Approximate values from a learned model (not calculations).

With ML-r²SCAN+rVV10 with HSE06 band edges, we obtain for the Bi(01-12)/single-layer WS2 contact (remark: this method failed a lab check) an electron barrier of 0.52 eV.

With ML-r2SCAN meta-GGA, we obtain for Hf6SeN4O in Immm a phonon-limited resistivity at 300 K of 43.9 μΩ cm.

Calculations on Fe/Ge site exchange in Fe6 Ge3 O21 Ru2 Sr2 in #160 (charge: 0) with ML-r2SCAN meta-GGA yield an energy to exchange two nearby atoms of 0.49 eV.

With ML-r²SCAN with HSE06 band edges, we obtain for CaGe on N-terminated diamond(001) (remark: this method failed a lab check) an electron barrier of 3.18 eV.

With ML-r²SCAN+rVV10 with HSE06 band edges, we obtain for the trigonal SrZn2P2(0001)/tetragonal GeO2(110) interface a valence offset (film less substrate) of 3.59 eV.

Calculations on O2 Pa1 Rb1 S1 in #12 with ML-r²SCAN+rVV10 yield an energy of formation of -2.88 eV/atom.

With ML-r²SCAN+rVV10, we obtain for K3LiCe2Se6 in C2/m a hole mass of 3.5 m_e.

With ML-r2SCAN meta-GGA, we obtain for the (11-20) surface of GdInO3 in R-3 a surface energy of 1.28 J/m2.